Machine-learning estimates, not calculations

4H-SiC (P63mc), Sc on C's site next to Sn on Si's site by ML-predicted HSE06 => pairing energy (positive means attraction) for Sc_{C}′ + Sn_{Si}× -> (Sc_{C}–Sn_{Si})′ 0 eV
beta-Ga₂O₃, phosphorus atom occupying a gallium lattice site complexed with a gallium vacancy by surrogate HSE06 => pairing energy (positive means attraction) for P_{Ga}•• + V_{Ga}× -> (P_{Ga}–V_{Ga})•• 0.89 eV
hexagonal La₂O₃, antimony atom occupying a lanthanum lattice site complexed with a carbon interstitial defect by estimated HSE06 => pairing energy (positive means attraction) for Sb_{La}× + Cᵢ′′ -> (Sb_{La}–Cᵢ)′′ 1.45 eV
anatase TiO₂ (I4₁/amd), aluminum atom occupying a titanium lattice site complexed with a silicon atom occupying a titanium lattice site by ML-estimated HSE06 => pairing energy (positive means attraction) for Fermi energy at mid-gap 0.19 eV
monoclinic HfO₂ (P2₁/c), sodium atom occupying a hafnium lattice site complexed with an yttrium atom occupying a hafnium lattice site by estimated HSE06 => pairing energy (positive means attraction) for Na_{Hf}′ + Y_{Hf}′ -> (Na_{Hf}–Y_{Hf})′′ 0.18 eV
cubic diamond (C), substitutional bismuth complexed with substitutional nitrogen by estimated HSE06 => pairing energy (positive means attraction) for Bi_{C}′ + N_{C}× -> (Bi_{C}–N_{C})′ 2.61 eV
ZnO, bromine atom occupying an oxygen lattice site complexed with a nitrogen atom occupying an oxygen lattice site by estimated HSE06 => pairing energy (positive means attraction) for Fermi energy at mid-gap 0.38 eV
wurtzite AlN (P63mc), Ca on Al's site next to La on Al's site by surrogate HSE06 => pairing energy (positive means attraction) for Ca_{Al}• + La_{Al}• -> (Ca_{Al}–La_{Al})•• 0.04 eV